Estimates for ideal, clean interfaces

Calculations on cubic Na2S(111) covered by cubic TiIr3(111) with surrogate r²SCAN+rVV10 (remark: this method failed a lab check: work of separation) yield a work of separation per unit area of 0.59 J/m^2.
Calculations on Fm-3m Pt(111) on Pa-3 SrN2O6(111) with surrogate r²SCAN+rVV10 (remark: this method failed a lab check: work of separation) yield a work of separation per unit area of 0.46 J/m^2.
Calculations on CsCl-type PrHg(110) covered by orthorhombic perovskite SrRuO3(010) with surrogate r²SCAN+rVV10 yield a work of separation per unit area of 4.04 J/m^2.
With surrogate r²SCAN+rVV10, we obtain for rhombohedral KSmS2(10-14) covered by tetragonal Ta2B(211) (remark: this method failed a lab check: work of separation) a work of separation per unit area of 1.65 J/m^2.
Calculations on tetragonal PdSe(100) covered by β-YSF(0001) with surrogate r²SCAN+rVV10 yield a work of separation per unit area of 0.39 J/m^2.
With surrogate r²SCAN+rVV10, we obtain for cubic FeNi3(100) covered by hexagonal Ru(0001) a work of separation per unit area of 5.04 J/m^2.
With surrogate r²SCAN+rVV10, we obtain for scheelite CaWO4(101) covered by tetragonal Ca2ZnN2(110) a work of separation per unit area of 1.1 J/m^2.
Calculations on Cmcm YSi(001) on P63/mmc InGaO3(11-20) with surrogate r²SCAN+rVV10 (remark: this method failed a lab check: work of separation) yield a work of separation per unit area of 2.37 J/m^2.
Calculations on α-Th(111) covered by tetragonal Ti2N(210) with surrogate r²SCAN+rVV10 yield a work of separation per unit area of 2.73 J/m^2.
Calculations on cubic Fe(100) covered by cubic LuMg(100) with surrogate r²SCAN+rVV10 yield a work of separation per unit area of 3.29 J/m^2.
With surrogate r²SCAN+rVV10, we obtain for orthorhombic SrCaGe(001) covered by orthorhombic TlAgTe(100) a work of separation per unit area of 1.33 J/m^2.
Calculations on P-6m2 WN(10-10) on Pnma BiCuS2(001) with surrogate r²SCAN+rVV10 (remark: this method failed a lab check: work of separation) yield a work of separation per unit area of 0.45 J/m^2.
Calculations on P63/mmc K3As(0001) on P-3m1 SnS2(0001) with surrogate r²SCAN+rVV10 yield a work of separation per unit area of 0.65 J/m^2.
Calculations on cubic ScPt3(111) covered by L12 NbIr3(111) with surrogate r²SCAN+rVV10 yield a work of separation per unit area of 5.42 J/m^2.
With surrogate r²SCAN+rVV10, we obtain for cubic Ge(100) covered by hexagonal Ti2AlC(0001) (remark: this method failed a lab check: work of separation) a work of separation per unit area of 3.25 J/m^2.
With surrogate r²SCAN+rVV10, we obtain for cubic YB6(111) covered by hexagonal Pt2Si3(0001) a work of separation per unit area of 2.07 J/m^2.
Calculations on P63/mmc Zn(0001) on Fm-3m LiBr(100) with surrogate r²SCAN+rVV10 (remark: this method failed a lab check: work of separation) yield a work of separation per unit area of 0.32 J/m^2.
Calculations on orthorhombic BaPd(111) covered by tetragonal Ti4O5(101) with surrogate r²SCAN+rVV10 yield a work of separation per unit area of 2.14 J/m^2.
With surrogate r²SCAN+rVV10, we obtain for Sc(0001) deposited on BaO-terminated cubic perovskite-structured BaZrO3(001) (remark: this method failed a lab check: a work of adhesion's change between two substrates) an interface separation energy of 1.37 J/m^2.
Calculations on cubic SrMg(100) covered by L10 MnPt(001) with surrogate r²SCAN+rVV10 yield a work of separation per unit area of 2.96 J/m^2.
Calculations on NaTl-type LiGa(111) covered by cubic Ir(100) with surrogate r²SCAN+rVV10 yield a work of separation per unit area of 3.53 J/m^2.
Calculations on Fm-3m Rh(111) on I-42d CdSiAs2(110) with surrogate r²SCAN+rVV10 (remark: this method failed a lab check: work of separation) yield a work of separation per unit area of 2.83 J/m^2.
Calculations on orthorhombic Ir2Si(001) covered by cubic MgAg(100) with surrogate r²SCAN+rVV10 yield a work of separation per unit area of 3.01 J/m^2.
Calculations on tetragonal HgCdTe2(001) [zincblende (100)] covered by B2 TiRe(100) with surrogate r²SCAN+rVV10 (remark: this method failed a lab check: work of separation) yield a work of separation per unit area of 2.08 J/m^2.